- monoclinic PbSrOCl₂ (P2₁/c), at 300 K: ML-r2SCAN Cv-weighted anharmonic phonon linewidth as % of frequency 4.19